These calculated values have been blurred a little, so none is exact.

[approximate r2SCAN+rVV10 with HSE06 band edges] The valence band lineup (film measured from the substrate) for trigonal CaMg2Bi2(0001) covered by hexagonal WS2(0001) is about -1.90 eV.
Checked the approximate HSE06 (−/2−) CTL below the CBM for Mg on Al's site next to Mg on Al's site in θ-Al2O3 (C2/m) and got about 5.94 eV.
Within the approximate HSE06+SOC approximation, the conduction band lineup (second layer measured from the first layer) for In0.4375Al0.4375Ga0.125As0.25P0.75/InP on InP(001) takes the value about -0.02 eV.
Question: For the Al–vacancy pair (V_Ge–Al_Ge) in diamond-cubic germanium (remark: Al_Ge–v_Ge(-2) may not be converged), what is the binding energy of the complex (neutral pair from neutral constituents, energy released on pairing) in approximate HSE06? Answer: 0.62 eV.
This section concerns an oxygen–beryllium divacancy (V_O–V_Be) in wurtzite beryllia (P63mc, #186) (remark: v_Be–v_O(-4) is lower with its parts further apart; v_Be–v_O(-4) may not be converged), whose binding energy of the complex (V_Be²⁻ + V_O²⁻ → (V_Be–V_O)⁴⁻, energy released on pairing) in approximate r2SCAN is -1.71 eV.
With exchange and correlation described by approximate r2SCAN with HSE06 band edges, the Schottky barrier Φ_p for β-Ga2O3(-201) with a PtIn2 overlayer (remark: this method failed its lab check) is about 3.51 eV.
